Estimated by a model fitted to DFT

4H-SiC, extra, interstitial Co atom paired with an O_i interstitial; ML-estimated HSE06; association energy for Co_i(+1) + O_i(-2) → Co_i–O_i(-1): 1.7 eV
monoclinic HfO2, W on Hf's site next to interstitial C; ML-predicted HSE06; binding energy (positive if they attract) (Fermi level at the conduction band's bottom): 0.37 eV
monoclinic ZrO2, S occupying one O site as a nearest neighbour of an extra F atom between lattice sites; surrogate HSE06; binding energy for S_O(+2) + F_i(-1) → S_O–F_i(+1): 1.8 eV